an ML model of a dielectric-dependent hybrid+SOC gives β-In0.25Ga1.75O3/β-Al1.25Ga0.75O3 on β-Al1.25Ga0.75O3(001) (remark: this method failed a lab check) a hole barrier from the first layer into the second of 0.28 eV.

ML-r²SCAN gives a dilute S dopant in Ta (space group Im-3m, No. 229) a heat of solution from its element of -0.08 eV.

an ML model of a learned potential gives amorphous Ge–Sb–Se (24 at.% Ge, 22 at.% Sb and 54 at.% Se) a density of 4.87 g/cm³.

ML-r²SCAN predicts that OPdGe (space group Pnma, No. 62) has a resistivity at 300 K of 37.2 μΩ cm.

ML-r²SCAN gives ZnSrSb₂As₂O₁₂ (space group P-1, No. 2) (remark: without LO-TO splitting) a highest zone-center phonon of 817 cm-1.

ML-r²SCAN+rVV10 gives HfTe₃(001) on top of BAs(110) (remark: this method failed a lab check) a work of separation of 0.33 J/m².

ML-r²SCAN+rVV10 with HSE06 band edges gives P4/nmm ThOTe(001) on I4/mmm Ba2ZrO4(001) a valence offset (film less substrate) of 0.04 eV.

ML-r²SCAN gives Bi and Mo on each other's sites in Bi2Mo3O12 (space group Pba2) (charge: 0) an energy to exchange two nearby atoms of 3.00 eV.

ML-r²SCAN, quasi-harmonic to first order predicts that Ni15SnSb3Pt (space group R-3m) has a mean linear thermal expansion at 300 K by r2SCAN of 13.0 10⁻⁶/K.

ML-r²SCAN+rVV10 with HSE06 band edges gives Ir(110) on a Ba₄Sb₂O(001) substrate (remark: this method failed a lab check) an electron barrier of 0.15 eV.

ML-r²SCAN on a learned potential's paths predicts that migration of the C vacancy in Ti₃CSe (space group Cmcm, No. 63) (path: the easiest) has a migration barrier of 3.02 eV.

ML-r²SCAN predicts that amorphous Si₀.₆₅B₀.₂₆P₀.₀₉Ox (remark: a learned potential made the glass) has a static dielectric constant of 3.76.